Estimates, from a fitted model

For each compound: ML-estimated conductivity effective mass of electrons [m₀]; ML-estimated volume per atom V₀ [Å³]; ML-estimated formation energy [eV per atom]; ML-estimated thermal conductivity [W/mK]; ML-estimated highest zone-centre phonon frequency [cm⁻¹]
ordered Al₀.₅Ga₀.₅Sb = 0.102 28.6 -0.25 18 327
Sr₀.₉₉La₀.₀₁SnO₃ (strontium lanthanum tin oxide) = 0.378 13.13 -2.61 4.1 753
RbHgSb (rubidium mercury antimonide) = 0.0497 36.2 -0.39 1.2 146
Lu₆WO₁₂ (lutetium tungsten oxide) (R3̄) = 5.9 12.93 -3.55 2.6 805
Mn1.392Co0.058Bi1.1Sn0.45O4 = 0.55 13.47 -1.71 1.5 649
La2Te0.06Se2.94 = 0.65 27.5 -2.25 1.1 201